Ba₄Ge₃O₇(BO₃) (Amm2); ML-r2SCAN+U (remark: without LO-TO splitting); ω_max(Γ): 1325 cm⁻¹
RbBa₂ReO₆ (P2₁/c); ML-DFT (r2SCAN) (remark: without LO-TO splitting); ω_max(Γ): 800 cm⁻¹
InCrSbF6 (P1); ML-r2SCAN+U (remark: without LO-TO splitting); ω_max(Γ): 514 cm⁻¹
Sr₂Nb₂TeRhO₁₀ (P1); ML-r2SCANh (remark: without LO-TO splitting); ω_max(Γ): 850 cm⁻¹
tetragonal caesium perrhenate (I4₁/a); ML-DFT (r2SCAN) (remark: without LO-TO splitting); ω_max(Γ): 998 cm⁻¹
Ba₈PtSi₂O₁₄ (C2); ML-DFT (r2SCAN) (remark: without LO-TO splitting); ω_max(Γ): 913 cm⁻¹
InGa4Sb5 (R3m); ML-r2SCAN+rVV10 (remark: without LO-TO splitting); ω_max(Γ): 230 cm⁻¹
Cs₁₆Sr₇Cd₇AuI₄₆ (P1); ML-r2SCAN+rVV10 (remark: without LO-TO splitting); ω_max(Γ): 184 cm⁻¹
HgSe (P63/m); ML-r2SCAN+rVV10 (remark: without LO-TO splitting); ω_max(Γ): 199 cm⁻¹
RbAlSiO₄·H₂O (Pna2₁); ML-DFT (r2SCAN) (remark: without LO-TO splitting); ω_max(Γ): 3483 cm⁻¹
Zr₃Sn₂Ge (R32); ML-DFT (r2SCAN) (remark: without LO-TO splitting); ω_max(Γ): 230 cm⁻¹
Pt₅AuAl (P4/mmm); ML-DFT (r2SCAN) (remark: without LO-TO splitting); ω_max(Γ): 305 cm⁻¹
BiAuSc2O6 (C2/m); ML-DFT (r2SCAN) (remark: without LO-TO splitting); ω_max(Γ): 658 cm⁻¹
NiPu₂O₆ (P321); ML-r2SCAN+U (remark: without LO-TO splitting); ω_max(Γ): 668 cm⁻¹
Li₂CdGeSeS₃ (Cm); ML-DFT (r2SCAN) (remark: without LO-TO splitting); ω_max(Γ): 403 cm⁻¹
ZnSnAsP (R32); ML-r2SCANh (remark: without LO-TO splitting); ω_max(Γ): 327 cm⁻¹
BiGaO₃ (R3m); ML-DFT (r2SCAN) (remark: without LO-TO splitting); ω_max(Γ): 647 cm⁻¹
NaTh₂Nb₄P₂S₅ (P3m1); ML-DFT (r2SCAN) (remark: without LO-TO splitting); ω_max(Γ): 406 cm⁻¹
Na2MnF5 (P21/c); ML-r2SCAN+U (remark: without LO-TO splitting); ω_max(Γ): 613 cm⁻¹
La₂As₄O₉ (C2); ML-DFT (r2SCAN) (remark: without LO-TO splitting); ω_max(Γ): 832 cm⁻¹
Ba₃MgNb₂S₉ (P-3m1); ML-DFT (r2SCAN) (remark: without LO-TO splitting); ω_max(Γ): 429 cm⁻¹
TaAs (tantalum monoarsenide) (P6₃/mmc); ML-DFT (r2SCAN) (remark: without LO-TO splitting); ω_max(Γ): 261 cm⁻¹
CuTiO₃ (copper(II) titanate) (P2₁/c); ML-DFT (r2SCAN) (remark: without LO-TO splitting); ω_max(Γ): 739 cm⁻¹
BiRhMoF₆ (P-31c); ML-r2SCAN+U (remark: without LO-TO splitting); ω_max(Γ): 496 cm⁻¹
Mn₂InSi₃S₈ (R-3m); ML-DFT (r2SCAN) (remark: without LO-TO splitting); ω_max(Γ): 468 cm⁻¹
Mg₂SiO₄ (dimagnesium silicate) (R-3); ML-DFT (r2SCAN) (remark: without LO-TO splitting); ω_max(Γ): 995 cm⁻¹
Rb₂AgCaCl₅ (Cmc2₁); ML-r2SCAN+rVV10 (remark: without LO-TO splitting); ω_max(Γ): 280 cm⁻¹
PrH₈C₁₄N (C2/c); ML-r2SCAN+rVV10 (remark: without LO-TO splitting); ω_max(Γ): 3218 cm⁻¹
PbZrO₃ (lead(II) zirconate) (R-3); ML-hybrid DFT (HSE06) (remark: without LO-TO splitting); ω_max(Γ): 662 cm⁻¹
CuScSnS₃ (P2₁/m); ML-DFT (r2SCAN) (remark: without LO-TO splitting); ω_max(Γ): 324 cm⁻¹
CrCo₂Sb₃Te₃ (R3m); ML-r2SCAN+rVV10 (remark: without LO-TO splitting); ω_max(Γ): 253 cm⁻¹
MgAl₂GeN₄ (I-42m); ML-DFT (r2SCAN) (remark: without LO-TO splitting); ω_max(Γ): 757 cm⁻¹